ML estimates for real and hypothetical materials:

Calculations on C$_{10}$H$_6$N$_4$O$_5$Mg (space group No. 2) with ML-r2SCAN+rVV10 yield a bulk modulus B$_0$ of 27 GPa. Calculations on AgBC$_4$N$_4$ (space group No. 215) with ML-r2SCAN (remark: without LO-TO splitting) yield a highest phonon wavenumber at q = 0 (without LO–TO splitting) of 2376 cm-1. With ML-r2SCAN, we obtain for AgPd$_2$F$_5$ (space group No. 12) an effective mass of electrons of 4 mₑ. With ML-r2SCAN+rVV10, we obtain for amorphous Zn46Ga34Al20 oxide (remark: a learned potential made the glass) a Young modulus of 102 GPa. Calculations on the Ga$_{0.625}$In$_{0.375}$As/Mg$_{0.625}$Zn$_{0.375}$Se heterojunction, coherently strained to (001)-oriented GaAs$_{0.25}$Sb$_{0.75}$ with ML-HSE06 with spin–orbit coupling (remark: this method failed a lab check) yield a valence band lineup (first layer measured from the second layer) of 1.4 eV. Calculations on C$_{12}$H$_8$BrSbN$_2$ (space group No. 73) with ML-r2SCAN+rVV10 yield an estimated energy gap of 2.2 eV. Calculations on amorphous aluminum silicon boron oxide (Al$_{0.74}$Si$_{0.23}$B$_{0.03}$O$_{1.615}$) with ML-r2SCAN+rVV10 (remark: a learned potential made the glass) yield a Young modulus of 128 GPa. Calculations on a SnS(100) [Pnma]/Cs$_2$TeCl$_6$(111) [Fm-3m] junction with ML-r2SCAN+rVV10 with HSE06 band edges yield a valence band lineup (film measured from the substrate) of 2.1 eV. Calculations on Rb2CuTaTe4 (space group Fddd) with ML-r2SCAN yield an estimated energy gap of 1.5 eV. Calculations on ZnS(110) with a PdSb overlayer with ML-r2SCAN yield an interfacial energy γ of 1.0 J m-2. Calculations on Tl(0001) deposited on YPO$_4$(100) with ML-r2SCAN+rVV10 with HSE06 band edges yield an electron injection barrier of 3.1 eV. With ML-HSE06, we obtain for Al$_2$CrS$_4$ (space group No. 2) an optical permittivity ε$_{opt}$ of 6.1.